Formula; Space group; Case; Method; Surface energy per unit area [J/m2]
SnSb2Te12Mo3Pt4; Pnma; (210) surface; ML-r2SCAN; 0.41